Rough figures, taken from calculations and perturbed at random

4H-SiC, V_Si–V_Si complex
functional: approximate HSE06
remark: v_Si–v_Si(-4) can rearrange into a lower defect; v_Si–v_Si(-4) may not be converged; v_Si can rearrange into a lower defect
binding energy (positive if they attract) (v_Si(-2) + v_Si(-2) → v_Si–v_Si(-4)): -1.63 eV

bixbyite In2O3 (Ia-3), Al on In's site next to Mg on In's site
functional: approximate HSE06
remark: the host may rearrange around Al_In–Mg_In(+1)
binding energy (positive if they attract) (Al_In(+1) + Mg_In(0) → Al_In–Mg_In(+1)): -0.07 eV

C-type Y2O3, Ca_Y–Ca_Y complex
functional: approximate HSE06
binding energy (positive if they attract) (between neutral defects): 0.17 eV

alpha-Al2O3 (R-3c), Cl on O's site next to Zn on Al's site
functional: approximate HSE06
binding energy (positive if they attract) (Cl_O(+1) + Zn_Al(+1) → Cl_O–Zn_Al(+2)): 1.15 eV

HfO2 (Pca2_1), Sr_Hf–Sr_Hf complex
functional: approximate HSE06
binding energy (positive if they attract) (Fermi level at mid-gap): -0.7 eV

β-Ga2O3, C_O–Ge_Ga complex
functional: approximate HSE06
remark: C_O–Ge_Ga(+5) may not be converged; the host may rearrange around C_O–Ge_Ga(+5)
binding energy (positive if they attract) (C_O(+4) + Ge_Ga(+1) → C_O–Ge_Ga(+5)): -2.09 eV

h-BN (P6_3/mmc), Al_B–Si_B complex
functional: approximate HSE06
binding energy (positive if they attract) (Fermi level at mid-gap): 0.17 eV

monoclinic ZrO2 (P2_1/c), Ga_Zr–Nb_Zr complex
functional: approximate HSE06
binding energy (positive if they attract) (Ga_Zr(-1) + Nb_Zr(+1) → Ga_Zr–Nb_Zr(0)): 0.46 eV

diamond-cubic Ge (Fd-3m), Sn on Ge's site next to interstitial Li
functional: approximate HSE06
binding energy (positive if they attract) (between neutral defects): -0.06 eV

zinc-blende ZnSe (F-43m), Al on Zn's site next to Li on Zn's site
functional: approximate HSE06
binding energy (positive if they attract) (between neutral defects): 1.95 eV

CuAu-I ordered InGaAs2 (P-4m2), V_As–V_Ga complex, an ordered alloy
functional: approximate HSE06
remark: v_Ga can rearrange into a lower defect
binding energy (positive if they attract) (v_As(+1) + v_Ga(-1) → v_As–v_Ga(0)): 1.84 eV

α-CaF2, O_F–F_i complex
functional: approximate HSE06
binding energy (positive if they attract) (Fermi level at mid-gap): -0.04 eV

alpha-quartz SiO2 (P3_221), C_Si–Na_i complex
functional: approximate HSE06
remark: C_Si–Na_i can rearrange into a lower defect
binding energy (positive if they attract) (C_Si(0) + Na_i(0) → C_Si–Na_i(0)): 1.9 eV

wurtzite GaN (P63mc), C on N's site next to Cd on Ga's site
functional: approximate HSE06
binding energy (positive if they attract) (between neutral defects): 1.34 eV

2H-MoS2 (P6_3/mmc), C_S–Ta_Mo complex
functional: approximate HSE06
binding energy (positive if they attract) (C_S(-1) + Ta_Mo(-1) → C_S–Ta_Mo(-2)): -0.87 eV

HfZrO4 (Pc), Sc_Hf–Ti_Hf complex, an ordered alloy
functional: approximate HSE06
binding energy (positive if they attract) (Fermi level at the conduction band's bottom): -0.55 eV

zinc-blende SiGe (F-43m), Sn_Ge–F_i complex, an ordered alloy
functional: approximate HSE06
remark: Sn_Ge(0) can rearrange into a lower defect; F_i(+1) can rearrange into a lower defect; F_i can rearrange into a lower defect
binding energy (positive if they attract) (Sn_Ge(0) + F_i(+1) → Sn_Ge–F_i(+1)): -0.3 eV

rutile SnO2, F_O–H_i complex
functional: approximate HSE06
binding energy (positive if they attract) (Fermi level at the conduction band's bottom): -0.24 eV

zinc-blende GaAs (F-43m), As on Ga's site next to N on As's site
functional: approximate HSE06
binding energy (positive if they attract) (As_Ga(0) + N_As(0) → As_Ga–N_As(0)): 1.16 eV

C (Fd-3m), Be on C's site next to Be on C's site
functional: approximate HSE06
binding energy (positive if they attract) (Be_C(-1) + Be_C(-1) → Be_C–Be_C(-2)): 2.45 eV

InGaZnO4 (P2/m), Al on Zn's site next to interstitial H, an ordered alloy
functional: approximate HSE06
binding energy (positive if they attract) (Fermi level at mid-gap): -0.25 eV

2H-WS2 (P6_3/mmc), Mo_W–V_S complex
functional: approximate HSE06
binding energy (positive if they attract) (Mo_W(0) + v_S(0) → Mo_W–v_S(0)): 0.34 eV

periclase (MgO), B_Mg–B_Mg complex
functional: approximate HSE06
binding energy (positive if they attract) (between neutral defects): 4.57 eV

2H-WSe2 (P63/mmc), Nb on W's site next to interstitial H
functional: approximate HSE06
binding energy (positive if they attract) (Fermi level at the valence band's top): 0.44 eV